Values estimated by a neural network (not simulated directly).

compound	system	functional	remark	result
CaMoO4(001) covered by Cr(110)	-	ML-r2SCAN+rVV10	this method failed a lab check	work of separation 1.77 J/m²
α-hexaboron monoxide	P_O center	ML-r2SCAN with HSE06 band edges	further charges may be stable	transition level above valence band (0/-1) 2.06 eV